ML estimates for real and hypothetical materials (not first-principles results)

ML-r2SCAN with HSE06's shift predicts that amorphous Ge42Te46S12 (remark: a learned potential made the glass; this method failed a lab check) has a predicted optical gap E_opt from Tauc extrapolation of 0.47 eV.
ML-r2SCAN with HSE06's shift gives amorphous Ti21Te79 (remark: a learned potential made the glass; this method failed a lab check) a predicted optical gap E_opt from Tauc extrapolation of 0.84 eV.
ML-r2SCAN with HSE06's shift gives a-La-Zr-Hf-O-N (cation ratio La:Zr:Hf = 44:37:19, N/(N+O) = 0.05) (remark: a learned potential made the glass; this method failed a lab check) a predicted optical gap E_opt from Tauc extrapolation of 4.33 eV.
ML-r2SCAN with HSE06's shift predicts that amorphous Si55B41P4 oxide (remark: a learned potential made the glass; this method failed a lab check) has a predicted optical gap E_opt from Tauc extrapolation of 8.17 eV.